Formula	Symmetry	Case	Theory	Remark	Result
Ni3Ge2	Pmma	(100) surface	ML-DFT (r2SCAN)	-	surface energy 1.60 J/m^2
monoclinic CrFe3O6	Cm	-	ML-r2SCAN+U	-	average electron effective mass 8.8 m0
amorphous Al55B19Si15Ca11 oxide	-	-	ML-r2SCAN+rVV10	a learned potential made the glass	formation energy -3.07 eV per atom
cubic Al31AuN32	P-43m	(110) surface plane	ML-DFT (r2SCAN)	-	surface energy 2.24 J/m^2
monoclinic Ga2InAs3	Cc	Zn substitutional on Ga, in the growth regime where the defect forms most readily	ML-r2SCAN+rVV10 with HSE06 band edges	further charges may be stable	defect formation energy at mid-gap 0.04 eV
Ca2Ta2O7(100) on TbN(100), lattice match 2	-	-	ML-r2SCAN+rVV10	this method failed a lab check	separation work 1.40 J/m^2
tetragonal SYIr4Ga4	P4/mmm	-	ML-r2SCAN+rVV10	-	predicted E_gap 0.00 eV
Fm-3m Pd(100) on Pnma Sb2S3(100)	-	-	ML-r2SCAN+rVV10	this method failed a lab check	separation work 2.10 J/m^2
Hf4Zr3N	P6322	-	ML-DFT (r2SCAN)	-	ΔH_f -0.51 eV per atom
tetragonal ordered MgTe0.5Se0.5	I-42d	-	ML-hybrid DFT (HSE06)	-	predicted E_gap 3.25 eV
Mn3Fe4Ni3Pd2	P4/mmm	-	ML-DFT (r2SCAN)	-	bulk elastic modulus 163 GPa
C2/c LaNbO4(010) on Fm-3m GeTe(100)	-	-	ML-r2SCAN+rVV10 with HSE06 band edges	-	valence-band offset (LaNbO4 minus GeTe) -3.98 eV
triclinic ZrHf14CrO32	P1	-	ML-DFT (r2SCAN)	without LO-TO splitting	highest Γ-point phonon frequency 787 cm-1
BaCaHgAsP	P-1	-	ML-r2SCAN and r2SCAN+rVV10	-	ion-clamped dielectric constant 10.4
CaSnF4	P4/mmm	-	ML-hybrid DFT (HSE06)	-	predicted E_gap 4.33 eV
orthorhombic Dy2CO4Se	Pbcm	-	ML-DFT (r2SCAN)	-	ion-clamped dielectric constant 4.67
AgInSe2(110) on cubic SrZrO3(110)	-	-	ML-r2SCAN+rVV10 with HSE06 band edges	-	valence-band offset (AgInSe2 minus SrZrO3) 2.07 eV
monoclinic Na2Ti3O7 (disodium trititanate)	P2_1/m	-	ML-r2SCAN+D4	-	bulk elastic modulus 99 GPa
triclinic Li2C2O4·8H2O	P-1	(101) surface plane, from the bulk band edges	ML-DFT (r2SCAN)	-	VBM depth below vacuum 6.27 eV
cubic Bi4Au3Sm3	I-43d	Mg substitutional on Sm	ML-r2SCAN+rVV10 with HSE06 band edges	further charges may be stable; 4f levels left out	(-1/0) level relative to the valence band maximum 0.00 eV
NiMoO4	P2/c	O migration by the vacancy mechanism, charge: -2, path: the easiest	ML-HSE06 on a learned potential's paths	-	migration barrier 1.11 eV
tetragonal Cd4HfTe2S4	I-4	-	ML-r2SCAN+rVV10	-	predicted E_gap 1.92 eV
tetragonal PtCs2I4Cl2	I4/mmm	-	ML-r2SCAN+rVV10	-	average electron effective mass 0.42 m0
triclinic Re12NaBr25	P-1	-	ML-G0W0 with spin-orbit coupling	-	predicted E_gap 2.75 eV
tetragonal Ga5MnCa	P4/mmm	-	ML-DFT (r2SCAN)	-	modulus of rigidity 40.1 GPa
trigonal GeNbTe3	P3m1	(11-20) surface plane	ML-DFT (r2SCAN)	-	work function 4.71 eV
orthorhombic CsGe2SiP3	Pnma	missing P atom	ML-DD-RSH-CAM	further charges may be stable	(-1/0) level relative to the valence band maximum 1.18 eV
film of IrMo on ZrO2, with 4.5 interfacial O atoms per nm²	-	-	ML-DFT (r2SCAN)	a learned potential made the glass	rigid work of separation 3.24 J/m^2
amorphous Ta0.61La0.29Al0.1O2.11	-	-	ML-r2SCAN with HSE06's shift	a learned potential made the glass; this method failed a lab check	predicted Tauc-plot optical bandgap 4.94 eV
triclinic Tl4Sb2S11	P-1	(010) surface plane, from the bulk band edges	ML-hybrid DFT (HSE06)	-	VBM depth below vacuum 5.53 eV
orthorhombic Fe2LiO3	Pnna	(010) surface plane	ML-r2SCAN+U	-	VBM depth below vacuum 4.24 eV